Estimated by a model fitted to DFT

crystal & functional & remark & W$_{sep}$ [J m⁻²] \\
\hline
monoclinic Ti$_{8}$Se$_{3}$(001) with a CsCl-type YAg(100) overlayer & surrogate r²SCAN+rVV10 & - & 2.47 \\
tetragonal Ba$_{2}$OTe(001) with a trigonal TiSe$_{2}$(0001) overlayer & surrogate r²SCAN+rVV10 & this method failed a lab check: work of separation & 0.43 \\
tetragonal Pb$_{2}$ZrTiO$_{6}$(110) [perovskite (100)] with an orthorhombic perovskite KNbO$_{3}$(100) overlayer & surrogate r²SCAN+rVV10 & - & 1.22 \\
I41/amd BaCu2O2(001) on Pnma SrSnO3(010) & surrogate r²SCAN+rVV10 & - & 2.65 \\